Estimates for ideal, clean interfaces

## R-3m TlBiS2(10-14) on C2/m Ga2O3(100)
surrogate r²SCAN+rVV10 results
interfacial work of separation: 0.56 J m⁻²

## P6̄m2 NbN(101̄0)/P6/mmm YGa₂(0001) junction
surrogate r²SCAN+rVV10 results
interfacial work of separation: 3.09 J m⁻²

## Pnma Ni₂Si(100)/I4/mmm Ca₄As₂O(001) junction
surrogate r²SCAN+rVV10 results
remark: this method failed a lab check: work of separation
interfacial work of separation: 1.98 J m⁻²

## Fd-3m LuRh2(111) on P63/mmc Ti2InN(0001)
surrogate r²SCAN+rVV10 results
interfacial work of separation: 5.43 J m⁻²

## P6/mmm TiB₂(101̄1)/Pmmn TaNi₃(001) junction
surrogate r²SCAN+rVV10 results
interfacial work of separation: 4.62 J m⁻²

## Pbam Y4C5(010) on Cmcm TaB(010)
surrogate r²SCAN+rVV10 results
interfacial work of separation: 4.2 J m⁻²

## Pbam Ru5Si3(010) on Fm-3m ScSb(100)
surrogate r²SCAN+rVV10 results
interfacial work of separation: 2.26 J m⁻²

## R-3 CaSnO3(01-12) on P-3m1 HfS2(0001)
surrogate r²SCAN+rVV10 results
interfacial work of separation: 0.37 J m⁻²